Estimates, from a fitted model

Each compound, then its ML-estimated Debye characteristic temperature [K]
CuGeSe7Y3 = 250
Cu2LaO4Sb2Ta2 = 280
Co3MgN = 460
B7Fe4Nb3 = 700
Ba5Bi5Ga4 = 150
HfMoTi = 250
N2NiTb = 410
Mg5Sb3O12F = 550
NaNiO6PrW = 420
GaHg2V = 200
Hf1.007S1.84O0.16 = 230
SiSnPd2 = 290
Fe0.1Ni0.9S2 = 420
Si6Mo = 680
Ba2O7Os2 = 320
Co6Fe6Ir = 420
BrSbSm = 200
NbS2Si = 380
HfNbTaWZr = 230
LaFeAsO0.96F0.04 = 320
Mg4P6Pd7 = 270
hafnium(IV) bromide (P2/c) = 120
CCo6Ni6 = 430
FeLaS3 = 290